Rough figures, taken from calculations and perturbed at random

A V_Ge-H_i pair in rutile GeO2 was studied in approximate hybrid DFT (HSE06) (remark: v_Ge–H_i can rearrange into a lower defect; v_Ge(-4) may not be converged; v_Ge can rearrange into a lower defect), where its binding energy (positive if they attract) (v_Ge(-4) + H_i(+1) → v_Ge–H_i(-3)) equals 3.59 eV.